Properties predicted by machine learning (not first-principles results):

ML-DFT (r2SCAN) predicts that monoclinic CsTa(PO4)2 [C2/m] has a formation energy per atom of -2.7 eV/atom.
ML-r²SCAN+rVV10 gives PtCoO2(0001)/NdCd(100) (remark: this method failed a lab check) a separation work of 5.6 J m-2.